Ga(010) bonded to MoN(0001) by ML-r²SCAN+rVV10 (remark: this method failed a lab check) -> work of separation W<sub>sep</sub> 2.4 J m-2
Pb(001) bonded to Ta<sub>2</sub>C(01−12) by ML-r²SCAN+rVV10 (remark: this method failed a lab check) -> work of separation W<sub>sep</sub> 2.2 J m-2
AgMg(110) bonded to ZnWO<sub>4</sub>(010) by ML-r²SCAN+rVV10 (remark: this method failed a lab check) -> work of separation W<sub>sep</sub> 1.0 J m-2
CuPd(110) bonded to TaC(110) by ML-r²SCAN+rVV10 (remark: this method failed a lab check) -> work of separation W<sub>sep</sub> 4.0 J m-2
Ga(010) bonded to MoC(10−10) by ML-r²SCAN+rVV10 (remark: this method failed a lab check) -> work of separation W<sub>sep</sub> 2.8 J m-2
Mo(110) bonded to MgO(110) by ML-r²SCAN+rVV10 (remark: this method failed a lab check) -> work of separation W<sub>sep</sub> 2.2 J m-2
AgMg(110) bonded to corundum-structured Ga<sub>2</sub>O<sub>3</sub>(01−12) by ML-r²SCAN+rVV10 (remark: this method failed a lab check) -> work of separation W<sub>sep</sub> 1.8 J m-2
Pb(001) bonded to PdCoO<sub>2</sub>(01−12) by ML-r²SCAN+rVV10 (remark: this method failed a lab check) -> work of separation W<sub>sep</sub> 1.2 J m-2
Au(111) bonded to Nb<sub>2</sub>C(01−12) by ML-r²SCAN+rVV10 (remark: this method failed a lab check) -> work of separation W<sub>sep</sub> 3.3 J m-2
Fe(110) on Ti-ended Ti2AlN(0001) (211 MAX structure) by ML-r²SCAN+rVV10 (remark: this method failed a lab check) -> work of separation W<sub>sep</sub> 5.2 J m-2
CuAu(101) bonded to KCl(110) by ML-r²SCAN+rVV10 (remark: this method failed a lab check) -> work of separation W<sub>sep</sub> 0.5 J m-2
Tl(0001) on IrO2(110) (rutile structure) by ML-r²SCAN+rVV10 (remark: this method failed a lab check) -> work of separation W<sub>sep</sub> 1.9 J m-2
Zn(0001) bonded to CdF<sub>2</sub>(110) by ML-r²SCAN+rVV10 (remark: this method failed a lab check) -> work of separation W<sub>sep</sub> 0.8 J m-2
Nb(110) on YF3(010) (β-YF3 structure) by ML-r²SCAN+rVV10 (remark: this method failed a lab check) -> work of separation W<sub>sep</sub> 0.7 J m-2
AgMg(110) bonded to Nb-terminated NbB<sub>2</sub>(0001) by ML-r²SCAN+rVV10 (remark: this method failed a lab check) -> work of separation W<sub>sep</sub> 3.2 J m-2
Ca(001) on VN(001) (rock salt structure) by ML-r²SCAN+rVV10 (remark: this method failed a lab check) -> work of separation W<sub>sep</sub> 1.4 J m-2
Cu(111) bonded to PbF<sub>2</sub>(110) by ML-r²SCAN+rVV10 (remark: this method failed a lab check) -> work of separation W<sub>sep</sub> 0.5 J m-2
Ag(111) bonded to Mo<sub>2</sub>N(101) by ML-r²SCAN+rVV10 (remark: this method failed a lab check) -> work of separation W<sub>sep</sub> 2.1 J m-2
Ag(111) bonded to Na<sub>2</sub>O(111) by ML-r²SCAN+rVV10 (remark: this method failed a lab check) -> work of separation W<sub>sep</sub> 0.5 J m-2
Ca(001) bonded to PbF<sub>2</sub>(111) by ML-r²SCAN+rVV10 (remark: this method failed a lab check) -> work of separation W<sub>sep</sub> 2.0 J m-2
NiAl(110) on RuO2(100) (rutile structure) by ML-r²SCAN+rVV10 (remark: this method failed a lab check) -> work of separation W<sub>sep</sub> 2.9 J m-2
W(110) bonded to OsB<sub>2</sub>(110) by ML-r²SCAN+rVV10 (remark: this method failed a lab check) -> work of separation W<sub>sep</sub> 5.2 J m-2
Rh(001) on ZnO(10−10) (wurtzite structure) by ML-r²SCAN+rVV10 (remark: this method failed a lab check) -> work of separation W<sub>sep</sub> 2.1 J m-2
CuZn(110) bonded to Li<sub>3</sub>PO<sub>4</sub>(010) by ML-r²SCAN+rVV10 (remark: this method failed a lab check) -> work of separation W<sub>sep</sub> 0.5 J m-2
TiN(001) bonded to LaScO<sub>3</sub>(100) by ML-r²SCAN+rVV10 (remark: this method failed a lab check) -> work of separation W<sub>sep</sub> 1.3 J m-2
Ir(001) bonded to Si-terminated Mo<sub>5</sub>Si<sub>3</sub>(110) by ML-r²SCAN+rVV10 (remark: this method failed a lab check) -> work of separation W<sub>sep</sub> 5.0 J m-2
Co(0001) bonded to Sr-terminated SrHfO<sub>3</sub>(101) by ML-r²SCAN+rVV10 (remark: this method failed a lab check) -> work of separation W<sub>sep</sub> 1.3 J m-2
Pb(001) bonded to OsO<sub>2</sub>(110) by ML-r²SCAN+rVV10 (remark: this method failed a lab check) -> work of separation W<sub>sep</sub> 1.5 J m-2
W(110) bonded to rutile-structured GeO<sub>2</sub>(110) by ML-r²SCAN+rVV10 (remark: this method failed a lab check) -> work of separation W<sub>sep</sub> 2.0 J m-2
Pd(111) bonded to Mo<sub>5</sub>Si<sub>3</sub>(101) by ML-r²SCAN+rVV10 (remark: this method failed a lab check) -> work of separation W<sub>sep</sub> 4.4 J m-2
Ba(110) bonded to TiAl-terminated Ti<sub>3</sub>AlC(001) by ML-r²SCAN+rVV10 (remark: this method failed a lab check) -> work of separation W<sub>sep</sub> 1.4 J m-2
CuZn(110) bonded to AlF<sub>3</sub>(11−20) by ML-r²SCAN+rVV10 (remark: this method failed a lab check) -> work of separation W<sub>sep</sub> 0.3 J m-2